Machine-learning estimates, not calculations

ML-estimated r²SCAN+rVV10 run on Fm-3m GdSb(100) on Pm-3m TlCl(100) (remark: this method failed a lab check: work of separation) finished: ideal work of separation (W_sep) = 0.62 J/m^2
ML-estimated r²SCAN+rVV10 run on NiGe(011) (MnP structure) with a Re(0001) overlayer (remark: this method has passed no lab check, and failed one on pairs that react) finished: separation work = 2.94 J/m^2
ML-estimated r²SCAN+rVV10 run on Fe(110) (Im-3m)/RbTmS2(10-14) (R-3m) (remark: this method failed a lab check: work of separation) finished: ideal work of separation (W_sep) = 1.64 J/m^2
ML-estimated r²SCAN+rVV10 run on LaZn(110) (Pm-3m)/ZrB2(10-11) (P6/mmm) finished: ideal work of separation (W_sep) = 2.75 J/m^2
ML-estimated r²SCAN+rVV10 run on Mo(110) (Im-3m)/Cu2CdSnS4(001) (I-42m) (remark: this method failed a lab check: work of separation) finished: ideal work of separation (W_sep) = 2.6 J/m^2
ML-estimated r²SCAN+rVV10 run on Co2MnAl(111) (Fm-3m)/NiSb(10-10) (P63/mmc) finished: ideal work of separation (W_sep) = 2.87 J/m^2
ML-estimated r²SCAN+rVV10 run on Ir(001) on VB(111) (CrB structure) (remark: this method has passed no lab check, and failed one on pairs that react) finished: separation work = 6.19 J/m^2
ML-estimated r²SCAN+rVV10 run on BaTe(100) (Fm-3m)/Y2Ge2O7(001) (P43212) finished: ideal work of separation (W_sep) = 0.85 J/m^2
ML-estimated r²SCAN+rVV10 run on YCo5(11-21) (P6/mmm)/Ni3N(10-11) (P6322) finished: ideal work of separation (W_sep) = 4.06 J/m^2
ML-estimated r²SCAN+rVV10 run on Pm(0001) (P63/mmc)/La4Ti3O12(0001) (R-3) (remark: this method failed a lab check: work of separation) finished: ideal work of separation (W_sep) = 1.54 J/m^2
ML-estimated r²SCAN+rVV10 run on ScAs(100) (Fm-3m)/ZnS(110) (F-43m) (remark: this method failed a lab check: work of separation) finished: ideal work of separation (W_sep) = 0.4 J/m^2
ML-estimated r²SCAN+rVV10 run on Ag2F(01-11) (P-3m1)/MgCl2(0001) (P-3m1) (remark: this method failed a lab check: work of separation) finished: ideal work of separation (W_sep) = 0.36 J/m^2
ML-estimated r²SCAN+rVV10 run on AgCl(100) (Fm-3m)/ZnSe2(100) (Pa-3) finished: ideal work of separation (W_sep) = 0.49 J/m^2
ML-estimated r²SCAN+rVV10 run on Ag(110) (Fm-3m)/Al2O3(100) (C2/m) (remark: this method failed a lab check: work of separation) finished: ideal work of separation (W_sep) = 0.58 J/m^2
ML-estimated r²SCAN+rVV10 run on ThRh3(100) (Pm-3m)/ZnGeAs2(100) (I-42d) (remark: this method failed a lab check: work of separation) finished: ideal work of separation (W_sep) = 3.4 J/m^2
ML-estimated r²SCAN+rVV10 run on P63/mmc Be(10-11) on P-3m1 CaZn2As2(10-11) (remark: this method failed a lab check: work of separation) finished: ideal work of separation (W_sep) = 1.05 J/m^2
ML-estimated r²SCAN+rVV10 run on Au(111) (Fm-3m)/PbTiO3(110) (Pm-3m) (remark: this method failed a lab check: work of separation) finished: ideal work of separation (W_sep) = 0.7 J/m^2
ML-estimated r²SCAN+rVV10 run on Im-3m Mo(111) on R-3m RbLaO2(10-14) (remark: this method failed a lab check: work of separation) finished: ideal work of separation (W_sep) = 1.28 J/m^2
ML-estimated r²SCAN+rVV10 run on Pd(110) (Fm-3m)/HfIr3(111) (Pm-3m) finished: ideal work of separation (W_sep) = 4.07 J/m^2
ML-estimated r²SCAN+rVV10 run on InTe(100) (Fm-3m)/HfN(100) (Fm-3m) finished: ideal work of separation (W_sep) = 1.69 J/m^2
ML-estimated r²SCAN+rVV10 run on CuS(0001) (P63/mmc)/Na3As(10-10) (P63/mmc) (remark: this method failed a lab check: work of separation) finished: ideal work of separation (W_sep) = 0.86 J/m^2
ML-estimated r²SCAN+rVV10 run on Pnma TiSi(110) on P63/mmc Mg(10-11) finished: ideal work of separation (W_sep) = 1.78 J/m^2
ML-estimated r²SCAN+rVV10 run on MnIr(101) (P4/mmm)/CoSi(111) (P213) finished: ideal work of separation (W_sep) = 3.99 J/m^2
ML-estimated r²SCAN+rVV10 run on Fm-3m Co2MnSn(100) on P4/mmm CoPt(001) finished: ideal work of separation (W_sep) = 4.55 J/m^2
ML-estimated r²SCAN+rVV10 run on Im-3m Ta(100) on P6/mmm LaZn5(10-10) finished: ideal work of separation (W_sep) = 3.5 J/m^2
ML-estimated r²SCAN+rVV10 run on Ni3Sn4(20-1) (C2/m)/Ba2ZnN2(101) (I4/mmm) (remark: this method failed a lab check: work of separation) finished: ideal work of separation (W_sep) = 1.48 J/m^2
ML-estimated r²SCAN+rVV10 run on WB(110) (α-MoB structure) with a Cd(0001) overlayer (remark: this method has passed no lab check, and failed one on pairs that react) finished: separation work = 1.72 J/m^2
ML-estimated r²SCAN+rVV10 run on Sr(111) on NbN(110) (rock salt structure) (remark: this method has passed no lab check, and failed one on pairs that react) finished: separation work = 2.41 J/m^2
ML-estimated r²SCAN+rVV10 run on HfO2(101) (tetragonal zirconia structure) with a Ti(0001) overlayer (remark: this method failed a lab check: a work of adhesion's change between two substrates) finished: separation work = 2.73 J/m^2
ML-estimated r²SCAN+rVV10 run on TiSi2(001) (Cmcm)/NbC(100) (Fm-3m) finished: ideal work of separation (W_sep) = 1.99 J/m^2
ML-estimated r²SCAN+rVV10 run on Ni2Si(001) (Pnma)/LaN(100) (Fm-3m) (remark: this method failed a lab check: work of separation) finished: ideal work of separation (W_sep) = 2.7 J/m^2
ML-estimated r²SCAN+rVV10 run on SrGa4(103) (I4/mmm)/ZrB2(11-20) (P6/mmm) finished: ideal work of separation (W_sep) = 2.46 J/m^2